1. TiGe3O8 (No. 71), (001) slab, from the bulk band edges: ML-hybrid DFT (HSE06) ionization potential (IP) 8.87 eV
2. HgMg2SiSe4 (No. 31), (101) slab, from the bulk band edges: ML-hybrid DFT (HSE06) ionization potential (IP) 5.95 eV
3. CrF3 (No. 15), (010) slab, from the bulk band edges: ML-r2SCAN+U ionization potential (IP) 8.78 eV
4. Sm3ZrTi2N3O6 (P-1), (001) surface, from the bulk band edges: ML-DFT (r2SCAN) (remark: 4f levels left out) ionization potential (IP) 5.29 eV
5. Fr2BaTe2 (No. 62), (101) slab, from the bulk band edges: ML-hybrid DFT (HSE06) ionization potential (IP) 3.90 eV
6. ordered Hg0.5Mg0.5Se (No. 122), (110) slab, from the bulk band edges: ML-DFT (r2SCAN) ionization potential (IP) 6.07 eV
7. Sm2Bi4IBrO8 (C2/m), (131) surface, from the bulk band edges: ML-hybrid DFT (HSE06) (remark: 4f levels left out) ionization potential (IP) 5.83 eV
8. BaGeN2 (No. 64), (221) slab, from the bulk band edges: ML-DFT (r2SCAN) ionization potential (IP) 4.01 eV